# Neural-network predictions for real and hypothetical materials (not simulated directly)

ML-r2SCAN gives Sr3Au4Si4 (space group Immm) an average interband contribution to Im(ε) in the 800–2500 nm range of 27.5. ML-r2SCAN predicts that C16H13NO3 (space group P-1) (300 K) has a phonon thermal conductivity κ_ph in grains of size 100 nm of 1.77 W/(m K). ML-r2SCAN predicts that Eu10Si8O3 (space group P6/mmm) has an inverse volume compressibility of 64 GPa. ML-r2SCAN+rVV10 gives Cr(110) deposited on MoB2(01−12) (remark: this method failed a lab check) a Young contact angle θ_Y of 73 deg. ML-r2SCAN+U gives Ba2SrFeB2Sb14 (space group C2/c) an electron effective mass for density of states calculations of 1.24 m_e. ML-r2SCAN+U+rVV10 gives CrNbBr6 (space group C2) a mean atomic volume of 28.1 Å^3/atom. ML-r2SCAN gives Ba2VSi (space group Amm2) a reflectivity for light of wavelength 633 nm of 43.1 %. ML-r2SCAN+rVV10 and r2SCAN gives Ag2SiS2Se (space group Cmc21) a maximum k_t² of 1.10 %. ML-r2SCAN+rVV10 with HSE06 band edges gives R-3m Bi4Se3(0001) deposited on R-3m RbLuS2(10-14) (remark: this method failed a lab check) a p-type barrier height of 1.01 eV. ML-r2SCAN+rVV10 predicts that CsBiSe2 (space group R-3m) (300 K) has an upper cut-off frequency enclosing 50% of the integrated spectral thermal conductivity κ(ω) of 35.4 1/cm. ML-r2SCAN predicts that Y3Ga2Al7 (space group R-3m) has a characteristic Debye temperature Θ of 448 K. ML-r2SCAN predicts that YIr3B2 (space group P6/mmm) has a specific heat at constant volume at 298 K of 0.186 kJ/(kg K).